{"formula": "La3Sn7/diamond(001) stack", "xc": "ML-r²SCAN with HSE06 band edges", "remark": "this method failed a lab check", "n-type Schottky barrier [eV]": 4.4}
{"formula": "AcInO2Se", "sg": "P21/m", "case": "missing O atom", "xc": "ML-PBE0", "remark": "further charges may be stable", "trap level Et − Ev (0/-1) [eV]": 2.8}
{"formula": "CIrSnSr2", "sg": "P4/mmm", "xc": "ML-r2SCAN meta-GGA", "E_f [eV atom⁻¹]": -0.4}
{"formula": "Pm-3m Pd3Sn(100) on R-3c LaAlO3(10-14)", "xc": "ML-r²SCAN+rVV10 with HSE06 band edges", "remark": "this method failed a lab check", "n-type Schottky barrier [eV]": 2.0}